Calculated results with some random noise added

approximate HSE06 predicts that an O_As substitution in zinc-blende AlAs has a +1/0 charge-state transition energy above the VBM of 1.26 eV.
approximate HSE06 predicts that interstitial N next to interstitial N in monoclinic HfO2 (space group P21/c) has a transition level above valence band (-1/-2) of 3.33 eV.